Formula & Symmetry & System & Method & Remark & Result \\
\hline
YNb$_{4}$BiS$_{20}$ & No. 14 & (101) facet, from the bulk band edges & ML-r2SCAN+rVV10 & - & ionization potential 5.19 eV \\
Ba2Cd2SbAsF2 & P1 & - & ML-DFT-HSE06 & - & electronic permittivity 7.24 \\
W(110) on SrMoO4(112) (scheelite structure) & - & - & ML-r2SCAN+rVV10 with HSE06 band edges & - & electron barrier 0.84 eV \\
Sr$_{2}$ScGaS$_{5}$ & No. 36 & Si replacing Ga (Si$_\text{Ga}$) & ML-DFT-HSE06 & further charges may be stable & transition level above valence band (+1/0) 2.51 eV \\
2L-Hf$_{2}$PTe$_{2}$ & - & - & ML-r2SCAN+rVV10 & this method failed a lab check & work of separation 0.355 J/m² \\
RbAl$_{30}$W$_{4}$Ge$_{4}$ & No. 123 & - & ML-r2SCAN+rVV10 & - & shear modulus 53 GPa \\
GdIrO$_{3}$ & No. 148 & - & ML-DFT-r2SCAN & - & shear modulus 44.6 GPa \\
Ba$_{3}$SiS$_{5}$ & No. 123 & - & ML-DFT-r2SCAN & - & electronic permittivity 4.76 \\
YScO3 & Pnma & neutral O vacancy, O-rich & ML-DFT-r2SCAN & - & formation energy 7.07 eV \\
interface of lead titanate with KNb$_{0.25}$Ta$_{0.75}$O$_{3}$, strained to LaAlO$_{3}$ (001) & - & - & an ML model of a dielectric-dependent hybrid with spin–orbit coupling & this method failed a lab check & electron barrier from the first layer into the second -0.17 eV \\
Nb$_{2}$Mn$_{3}$Al & No. 194 & - & ML-DFT-r2SCAN & - & plasma frequency 1.68 eV \\
SrCu$_{2}$S$_{2}$ & No. 70 & (013) facet & ML-r2SCAN+rVV10 & - & ionization potential 3.95 eV \\
amorphous B$_{0.6}$Nb$_{0.4}$O$_{1.9}$ on top of InGaSb$_{2}$ & - & - & ML-r2SCAN with hybrid band edges & a learned potential made the glass; this method failed a lab check & electron barrier 1.86 eV \\
Na2PdI6(100) surface & Pn-3, #201 & - & ML-r2SCAN+rVV10 & - & surface energy 0.20 J/m2 \\
Mg$_{2}$CdTe$_{3}$ & No. 156 & - & ML-DFT-r2SCAN & - & static dielectric constant 8.3 \\
P$_{2}$O$_{5}$ & No. 43 & Cl replacing O (Cl$_\text{O}$), Δμ at the growth limit of lowest defect ΔH$_{f}$ & ML-r2SCAN with HSE06 band edges & further charges may be stable & formation energy with Fermi level in mid gap 1.39 eV \\